{"compound": "Cs3 O4 P1", "space_group": "Pnma", "system": "(010) surface, from the bulk band edges", "method": "ML-HSE06", "ionization potential [eV]": 4.39}
{"compound": "C2 N2 O2 Sr1", "space_group": "R-3c", "system": "(11-20) surface, from the bulk band edges", "method": "ML-r²SCAN", "ionization potential [eV]": 5.67}